Properties predicted by machine learning (not first-principles results).

Calculations on Co and Ru on each other's sites in Co1 Ru3 (P-6m2, hexagonal) (charge: 0) with ML-r2SCAN yield a formation energy of a pair of neighbouring anti-site defects of -0.1 eV.